{"compound": "La3SbTe2", "space_group": "P-3m1", "method": "ML-r²SCAN+rVV10", "remark": "without LO-TO splitting", "highest zone-center phonon frequency [cm⁻¹]": 156}
{"compound": "Rb4Bi3As9", "space_group": "Cmcm, No. 63", "method": "ML-r²SCAN+rVV10", "shear modulus [GPa]": 10.8}
{"compound": "amorphous Sb15Se6S53Te26", "method": "ML-DFT-HSE06", "remark": "a learned potential made the glass", "predicted gap without tail states [eV]": 1.54}
{"compound": "Sc2CuAl2", "space_group": "P4_2/nmc, No. 137", "system": "(210) surface plane", "method": "ML-DFT-r2SCAN", "surface energy [J/m²]": 1.54}
{"compound": "melt-quenched amorphous Te0.85As0.08In0.07", "method": "ML-DFT-r2SCAN", "remark": "a learned potential made the glass", "static dielectric constant": 35.8}
{"compound": "Pr4B4O11F2", "space_group": "C2/c, No. 15", "method": "ML-DFT-r2SCAN", "hole mass [m_e]": 6.1}
{"compound": "Mo2Si2O7", "space_group": "P2_1/c, No. 14", "system": "(100) surface plane, from the bulk band edges", "method": "ML-r²SCAN+U", "ionization potential [eV]": 6.92}
{"compound": "Mn3Sn13", "space_group": "Im-3m, No. 229", "method": "ML-DFT-r2SCAN", "shear modulus [GPa]": 22.2}
{"compound": "Sr3Te2Se", "space_group": "P-3m1", "method": "ML-r²SCAN and r²SCAN+rVV10", "static dielectric constant": 10.3}
{"compound": "Sn18Ge12Te15Se10", "space_group": "C2/m", "system": "(131) surface", "method": "ML-r²SCAN+rVV10", "surface energy [J/m²]": 0.37}
{"compound": "Cs2Mg3Zr7P8O38", "space_group": "P21/c", "method": "ML-DFT-r2SCAN", "static dielectric constant": 9.8}
{"compound": "InAlSe3S2", "space_group": "Cc", "method": "ML-DFT-r2SCAN", "remark": "without LO-TO splitting", "highest zone-center phonon frequency [cm⁻¹]": 467}
{"compound": "TeAs2O8", "space_group": "P2_12_12, No. 18", "method": "ML-r²SCAN+rVV10", "remark": "without LO-TO splitting", "highest zone-center phonon frequency [cm⁻¹]": 988}
{"compound": "Sr4Ta2Mo3P6Ir14Pd", "space_group": "I-4m2, No. 119", "method": "ML-DFT-r2SCAN", "plasma frequency [eV]": 2.37}
{"compound": "Cs3Ac3Cu3AgAsO12", "space_group": "C2/m", "method": "ML-DFT-r2SCAN", "hole mass [m_e]": 1.43}
{"compound": "LiSrBeO(BO3)", "space_group": "P31c, No. 159", "system": "(10-10) surface plane", "method": "ML-DFT-r2SCAN", "ionization potential [eV]": 4.76}
{"compound": "TiZr on amorphous SiO2", "method": "ML-DFT-r2SCAN", "remark": "a learned potential made the glass; this method failed a lab check", "effective work function [eV]": 3.69}
{"compound": "MgPd6Ga5", "space_group": "Cmmm, No. 65", "system": "pair of Ga_Mg and Mg_Ga antisite defects, charge: 0", "method": "ML-DFT-r2SCAN", "energy to exchange two nearby atoms [eV]": 0.12}
{"compound": "Y2Cu2O5", "space_group": "P42/m", "method": "ML-r²SCAN+rVV10", "formation energy [eV per atom]": -2.51}
{"compound": "Co6FeO8", "space_group": "Fm-3m", "method": "ML-r²SCAN+U", "mean electron effective mass [electron masses]": 2.48}
{"compound": "ZnLa2O4", "space_group": "I4_1/amd, No. 141", "method": "ML-r²SCAN+U and HSE06", "static dielectric constant": 25.2}
{"compound": "amorphous Si75La18Zr7 oxide", "method": "ML-r²SCAN+rVV10", "remark": "a learned potential made the glass", "formation energy [eV/atom]": -3.16}
{"compound": "CrCl3 (0001)/SrMg (111) stack", "method": "ML-r²SCAN+rVV10", "remark": "this method failed a lab check", "work of separation [J/m²]": 1.66}
{"compound": "a-Zr0.59Sn0.23Ge0.18", "method": "ML-r²SCAN with HSE06's shift", "remark": "a learned potential made the glass; this method failed a lab check", "predicted Tauc gap [eV]": 2.50}